Estimates for ideal, clean interfaces

* Fd-3m LiGa(111) on P63/mmc Sr(0001): surrogate r2SCAN+rVV10 separation work 1.15 J m-2